Estimates for ideal, clean interfaces

formula	method	remark	work of separation [J/m²]
Ir(111) on MgWO4(−111) (wolframite structure)	surrogate r²SCAN+rVV10	this method failed a lab check: a work of adhesion's change between two substrates	1.08
cubic CuI(110)/cubic BeS(110) junction	surrogate r²SCAN+rVV10	-	0.2